Task: estimate the ML-r2SCAN meta-GGA result for Ba5Ru2O10 (#194).
Answer: 33 component of the elastic stiffness tensor in Voigt notation 146 GPa